# Neural-network predictions for materials that may not exist (not first-principles results)

Formula  Space group  System  Method  Remark  Result
ErMgHg12B2Os3  P6/mmm, No. 191  -  ML-r2SCAN  -  modulus of rigidity 22.5 GPa
ScCrS3 (scandium chromium sulfide)  Pnma, No. 62  (110) surface plane, from the bulk band edges  ML-r2SCAN  -  IP 6.23 eV
junction between Pb0.5Ba0.5ZrO3 and Pb0.5Ba0.5HfO3 on PbZr0.5Hf0.5O3(001)  -  -  an ML model of a dielectric-dependent hybrid + SOC  this method failed a lab check  barrier height for holes going from Ba0.5Pb0.5ZrO3 to Ba0.5Pb0.5HfO3 0.10 eV
Ir on top of diamond(110)  -  -  ML-r2SCAN with HSE06 band edges  this method failed a lab check  electron Schottky barrier 4.29 eV